monoclinic intermetallic V₂Pd₈Pt (C2/m, No. 12)
functional: ML-r2SCAN
modulus of rigidity (G): 68 GPa

tetragonal intermetallic Sc₅Co₂Bi (P4₂/mnm, No. 136)
functional: ML-r2SCAN
modulus of rigidity (G): 33.4 GPa

Hf3Cu4Ge2 (P-62m)
functional: ML-r2SCAN
modulus of rigidity (G): 81 GPa

BaSrIn4Po4Se4 (P-1)
functional: ML-r2SCAN+rVV10
modulus of rigidity (G): 13.6 GPa

tetragonal WVSi (tungsten vanadium silicide) (I4mm, No. 107)
functional: ML-r2SCAN+rVV10
modulus of rigidity (G): 133 GPa

monoclinic Zn₁₆Ga₁₅CuSi₈Ag₂ (C2/m, No. 12)
functional: ML-r2SCAN
modulus of rigidity (G): 32.2 GPa

triclinic Ag₃InI₆O₁₈ (P1̄, No. 2)
functional: ML-r2SCAN+U
modulus of rigidity (G): 18.7 GPa

cubic Ga₂Ba₆NF (Fm3̄m, No. 225)
functional: ML-r2SCAN+rVV10
modulus of rigidity (G): 15.8 GPa